Estimates for ideal, clean interfaces

ML-estimated r²SCAN+rVV10 predicts that a film of orthorhombic Cu₃Ge(001) on cubic SiGe(110) (remark: this method failed a lab check: work of separation) has an ideal work of separation (W_sep) of 2 J m⁻².

ML-estimated r²SCAN+rVV10 predicts that P212121 As2O5(100) on Ima2 Ba2In2O5(100) has an ideal work of separation (W_sep) of 2.7 J m⁻².

ML-estimated r²SCAN+rVV10 predicts that Im-3m K(110) on I41md TaAs(103) has an ideal work of separation (W_sep) of 1 J m⁻².

ML-estimated r²SCAN+rVV10 predicts that a film of tetragonal Sn(100) on cubic TiIr₃(100) has an ideal work of separation (W_sep) of 3.7 J m⁻².

ML-estimated r²SCAN+rVV10 predicts that a film of tetragonal TiGa₃(001) on tetragonal Cu₂WS₄(001) (remark: this method failed a lab check: work of separation) has an ideal work of separation (W_sep) of 1.4 J m⁻².

ML-estimated r²SCAN+rVV10 gives a film of hexagonal Tb(0001) on cubic Na₂Se(110) (remark: this method failed a lab check: work of separation) an ideal work of separation (W_sep) of 0.9 J m⁻².

ML-estimated r²SCAN+rVV10 gives Im-3m Fe(110) on I-42d MgSiAs2(101) (remark: this method failed a lab check: work of separation) an ideal work of separation (W_sep) of 2.4 J m⁻².

ML-estimated r²SCAN+rVV10 gives a film of tetragonal GeO₂(110) on cubic Mg₂Ge(110) an ideal work of separation (W_sep) of 2 J m⁻².